# Predictions of a model fitted to DFT for real and hypothetical materials

AuZr2Sb3(001) surface [P-4m2] by ML-DFT-r2SCAN → surface energy σ 0.74 J/m^2